# Learned estimates of DFT results for possibly hypothetical materials (not simulated directly)

compound & symmetry & method & max. longitudinal piezo coefficient d [pC/N] \\
\hline
EuF2 & P-62m, hexagonal & ML-r2SCAN+rVV10 and r2SCAN & 6.5 \\
GaAgP2S6 & C2, monoclinic & ML-r2SCAN+rVV10 and r2SCAN & 1.9 \\
Cd7MgCa16Sb8AsP7 & P21, monoclinic & ML-r2SCAN+rVV10 and r2SCAN & 4.6 \\
ordered Mg0.25Zn0.75S & Pmn21, orthorhombic & ML-r2SCAN meta-GGA & 3.9 \\
Bi2Ni2TiMg & I-42d, tetragonal & ML-r2SCAN meta-GGA & 2.3 \\
Tm2AgPSe2 & I-4m2, tetragonal & ML-r2SCAN+rVV10 and r2SCAN & 2.4 \\
Cd7Zn16BeCa8Se32 & I-42m, tetragonal & ML-r2SCAN+rVV10 and r2SCAN & 4.0 \\
Cu2Ca3SrO6 & Cm, monoclinic & ML-r2SCAN and HSE06 & 1.4 \\
InZn2CuS4 & I-42m, tetragonal & ML-r2SCAN meta-GGA & 2.4 \\
Ni2CuF6 & P3112, trigonal & ML-r2SCAN+U and HSE06 & 0.4 \\
GaZnAlSe4 & I-4, tetragonal & ML-r2SCAN meta-GGA & 1.2 \\
BaSr3Si4O12 & R32, rhombohedral & ML-r2SCAN meta-GGA & 1.5 \\
ordered W0.25Mo0.75Se2 & P-6m2, hexagonal & ML-r2SCAN+rVV10 and r2SCAN & 0.6 \\
NiAgAsS3 & P212121, orthorhombic & ML-r2SCAN meta-GGA & 1.9 \\
high carnegieite (AlNaSiO4) & - & ML-r2SCAN and HSE06 & 1.8 \\
Cu4NdRb6O9 & P1, triclinic & ML-r2SCAN+U & 5.9 \\
SnMgCu2S4 & P-42m, tetragonal & ML-r2SCAN+U and PBEsol+U & 3.4 \\
La10MgO16 & R3m, rhombohedral & ML-r2SCAN meta-GGA & 2.4 \\
AgSbAl2O6(O2) & P1 & ML-PBEsol+U & 5.3 \\
Ag2BaSiTeSe3 & P1, triclinic & ML-r2SCAN+rVV10 and r2SCAN & 13.2 \\
CsTlP2S6 & Imm2 & ML-r2SCAN+rVV10 and r2SCAN & 14.1 \\
HgMnLiF6 & P321, trigonal & ML-r2SCAN+U and HSE06 & 2.0 \\
V3Zn2Ru2Pt2O18 & P312 & ML-PBEsol+U & 2.8 \\
Li2PtO2 & Cmc21 & ML-r2SCAN+U & 4.9 \\
MgMo2O10Ta2 & P1, triclinic & ML-r2SCAN+U and HSE06 & 5.1 \\
In5CuSe4S4 & P-42m, tetragonal & ML-r2SCAN+rVV10 and r2SCAN & 6.6 \\
CdMgGe2P4 & I-4, tetragonal & ML-r2SCAN+rVV10 and r2SCAN & 1.0 \\
LaBiO3 & R3c, rhombohedral & ML-r2SCAN meta-GGA & 88.5 \\
RbEr3GeS7 & P63, hexagonal & ML-r2SCAN meta-GGA & 41.7 \\
ordered GaP0.75As0.25 & I-42m, tetragonal & ML-r2SCAN+rVV10 and r2SCAN & 1.4 \\
Ga3InAl3ScS12 & P61, hexagonal & ML-r2SCAN meta-GGA & 2.2 \\
Y2ZnSeS3 & P1, triclinic & ML-r2SCAN meta-GGA & 3.1 \\